Rough figures, taken from calculations and perturbed at random

{"compound": "wurtzite GaN", "space_group": "P63mc", "system": "Al on Ga's site next to P on N's site", "method": "approximate hybrid DFT (HSE06)", "E(1+/0) - E_VBM [eV]": -0.27}
{"compound": "hafnium zirconium oxide HfZrO4", "space_group": "Pc", "system": "complex formed by substitutional Al on the Hf site and substitutional N on the O site, atomically ordered alloy", "method": "approximate hybrid DFT (HSE06)", "complex binding energy (positive means attraction) for (Al(Hf)–N(O))• formed from Al(Hf)′ + N(O)•• [eV]": 1.67}
{"compound": "SiC", "space_group": "F-43m", "system": "Na migration by the interstitial mechanism, 3C, charge +1", "method": "approximate hybrid DFT (HSE06)", "3D migration barrier [eV]": 2.03}
{"compound": "Ge", "system": "complex formed by substitutional S and a H interstitial", "method": "approximate hybrid DFT (HSE06)", "remark": "at or just beyond a band edge in HSE06", "E_CBM - E(1+/1-) [eV]": -0.14}
{"compound": "zircon (ZrSiO4)", "system": "complex formed by substitutional P on the Si site and substitutional Y on the Zr site", "method": "approximate hybrid DFT (HSE06)", "complex binding energy (positive means attraction) for neutral pair from neutral constituents [eV]": 5.99}
{"compound": "ferroelectric orthorhombic HfO2", "system": "complex formed by substitutional La on the Hf site and the O vacancy", "method": "approximate hybrid DFT (HSE06)", "E_CBM - E(2+/1+) [eV]": 5.76}
{"compound": "corundum (Al2O3)", "system": "complex formed by substitutional Y on the Al site and substitutional Zn on the Al site", "method": "approximate hybrid DFT (HSE06)", "complex binding energy (positive means attraction) for neutral pair from neutral constituents [eV]": 0.16}
{"compound": "monoclinic ZrO2", "space_group": "P21/c", "system": "complex formed by substitutional Nb on the Zr site and substitutional Sr on the Zr site", "method": "approximate hybrid DFT (HSE06)", "remark": "the host may rearrange around Nb_Zr–Sr_Zr(+1); the host may rearrange around Sr_Zr(0)", "complex binding energy (positive means attraction) for (Nb(Zr)–Sr(Zr))• formed from Nb(Zr)• + Sr(Zr)× [eV]": 0.49}